# Estimates from a network trained on simulations for real and hypothetical materials

compound  symmetry  functional  electrical resistivity at 300 K [μΩ cm]
YCo₃  Pnma  ML-r²SCAN  62
Hf₄SnGe₃Se₄  P-42m  ML-r²SCAN  20.8